ML-r2SCAN predicts that orthorhombic La7Al4Ga2Ni3Ir in Pmc21 has a predicted band gap of 0.00 eV. ML-r2SCAN predicts that the (010) surface of AlTa2C3 in Immm has a surface energy of 1.57 J m-2. ML-r2SCAN gives rhombohedral AlZn(01-12) surface in R-3m a F adsorption energy (r2SCAN) of -1.54 eV. ML-r2SCAN gives Mn2Ru(CN)6 in P-31m (at 300 K) a phonon thermal conductivity of the isotopically pure crystal of 2.74 W/m·K. ML-r2SCAN gives cubic Nb6FeSn(211) surface in Pm-3 a work function of 3.90 eV. ML-r2SCAN+rVV10 with HSE06 band edges gives tin(100) deposited on lanthanum gallate (120) a Schottky barrier Φn of 2.04 eV. ML-r2SCAN+rVV10 predicts that tristrontium silicate (101) on top of tin dioxide (100), lattice match 2 (remark: this method failed a lab check) has a W_sep of 1.72 J m-2. ML-r2SCAN+rVV10 with HSE06 band edges gives ScAlN2(010) [wurtzite (10-10)] on top of potassium iodide (100) a valence band discontinuity ΔEv (positive if higher in ScAlN2) of 1.74 eV. ML-r2SCAN with HSE06's shift predicts that amorphous Ge22Sb7Se71 (remark: a learned potential made the glass; this method failed a lab check) has a predicted optical band gap Eg from the Tauc plot of 1.69 eV. ML-RPBE gives triclinic TiZrO4(001) surface in P-1 an Ead of H using RPBE of 0.73 eV. ML-r2SCAN+rVV10 gives triclinic MgSnSe2 in P1 an electron effective mass m* of 0.38 m_0. ML-HSE06 gives interstitial Mg (Mg_i) in monoclinic MgV2O6 in C2/m (remark: further charges may be stable) an E(-1/0) - E_VBM of 3.65 eV. ML-r2SCAN+rVV10 predicts that melt-quenched amorphous Te0.59Se0.38As0.03 (remark: a learned potential made the glass) has an energy of formation of 0.10 eV/atom. ML-r2SCAN gives melt-quenched amorphous Se0.58Ge0.26Si0.16 (remark: a learned potential made the glass) a static relative permittivity εr of 11.6. ML-r2SCAN+rVV10 predicts that trigonal SnV2Br6(10-11) surface in P-31m has a surface energy of 0.27 J m-2. ML-r2SCAN gives monoclinic La4FeSi5O18 in Pm (at T = 300 K) a phonon thermal conductivity of the isotopically pure crystal of 1.33 W/m·K. ML-r2SCAN+rVV10 gives the neutral O vacancy (V_O) in orthorhombic Fe2C7O7S2 in Pnma (in the oxygen-rich limit) a formation energy of 4.57 eV. ML-r2SCAN gives orthorhombic Ca4Cu3Ge in Pmm2 a bare plasma frequency ωpl of 3.29 eV. ML-r2SCAN gives orthorhombic Cs2Li2TiS4 in Cmc21 an electron effective mass m* of 3.0 m_0. ML-r2SCAN predicts that monoclinic Sc3SiN4 in P2/m has a predicted band gap of 0.00 eV. ML-HSE06 gives interstitial Au (Au_i) in monoclinic LaAuS2 in P21/c (remark: further charges may be stable) an E(0/+1) - E_VBM of 1.84 eV. ML-r2SCAN predicts that monoclinic BaSrCuB2O6 in Cm (remark: without LO-TO splitting) has an ω_max(Γ) of 1328 cm-1. ML-r2SCAN+rVV10 gives bilayer Nb2GeS4 (remark: this method failed a lab check) a work of separation W_sep of 0.350 J m-2. ML-r2SCAN+rVV10 predicts that rhombohedral ScAlCr2S6 in R3 has an orientation-averaged linear expansion coefficient α(300 K) of 8.1 ppm/K. ML-r2SCAN+rVV10 predicts that triclinic C8H8N2O3 in P-1 has a hole eff. mass of 7.0 m_0. ML-r2SCAN with HSE06 band edges predicts that the P vacancy (V_P) in monoclinic Sr3Ca3Tm2Sc2P8 in P21/c (at the allowed chemical potentials that minimize its formation energy) (remark: further charges may be stable) has a formation energy ΔEf with the Fermi level at the center of the bandgap of 0.50 eV. ML-r2SCAN predicts that VCoTiIr in Pmmm has a bare plasma frequency ωpl of 3.85 eV. ML-r2SCAN predicts that orthorhombic GdAgC2O6(010) surface in Pmn21 has an ionization energy of 6.26 eV. an ML model of the study of a defect (r2SCAN+rVV10, against HSE06's band edges) predicts that an interstitial H atom (H_i) in tetragonal Cd4Te2SeS in I-42m (remark: further charges may be stable) has a defect formation energy E_f (EF at midgap, most favorable chemical potentials) of 1.34 eV. ML-r2SCAN+rVV10 predicts that Nb and As on each other's sites in NbAsF10 in P-1 (charge: 0) has an antisite pair formation energy (nearby sites) of 0.57 eV. ML-r2SCAN+rVV10 with HSE06 band edges predicts that the dirhodium phosphide (110)/potassium peroxide (111) interface (remark: this method failed a lab check) has a Schottky barrier Φn of 3.39 eV. ML-r2SCAN+rVV10 with HSE06 band edges gives Pnnm FeSe2(010) on P63/mmc Sc2O2S(0001) a valence band discontinuity ΔEv (positive if higher in FeSe2) of 0.89 eV.